Estimates for ideal, clean interfaces

formula  method  remark  ideal work of separation [J/m2]
NaH(100) deposited on MgF2(100)  surrogate r2SCAN+rVV10  -  0.29
BaSrTi2O6(110) [perovskite (100)] deposited on Rb3AuO(100)  surrogate r2SCAN+rVV10  -  0.81
Pm-3m CuAu3(111) on R-3m B13C2(0001)  surrogate r2SCAN+rVV10  -  2.87
Ir(111) on ThO2(111)  surrogate r2SCAN+rVV10  this method failed a lab check: a work of adhesion's change between two substrates  1.31
HoMg(100) deposited on CdP2(100)  surrogate r2SCAN+rVV10  this method failed a lab check: work of separation  2.41
Ni3Sn4(20-1) deposited on Rb2PtS2(011)  surrogate r2SCAN+rVV10  this method failed a lab check: work of separation  0.55
Ni3Sn4(100) deposited on Nb5B6(010)  surrogate r2SCAN+rVV10  -  4.17
Co2B(101) deposited on Na2S(111)  surrogate r2SCAN+rVV10  this method failed a lab check: work of separation  0.86